Li2LaOsGe (Fmmm) by ML-r²SCAN → bulk modulus 68 GPa